Learned estimates of DFT results for real and hypothetical materials:

We ran ML-r²SCAN on the (101) surface of Ag8Zn4Bi (space group #139) and found that its γ_surf is 0.84 J m-2.
When the (110) surface of Ti3Ce7S20 (space group #65) is calculated with ML-r²SCAN, the γ_surf is 0.49 J m-2.